an ML model of the study of adsorption in HSE06 (starting from r2SCAN's structures) predicts that the (10-1) face of magnesium aluminium oxide (MgAl2O4) (space group P2_1) has an E_ads of OH (HSE06) of 1.07 eV.

ML-RPBE gives the (001) face of HgCd2ZnSe4 (space group P-4m2) a C adsorption energy (RPBE) of 4.80 eV.

ML-RPBE gives the (041) surface of PtAg3Ga2 (space group Cmc21) a Cl adsorption energy (RPBE) of -0.79 eV.

ML-RPBE gives the (110) face of Sc3AgN (space group Imma) a N adsorption energy (RPBE) of -2.21 eV.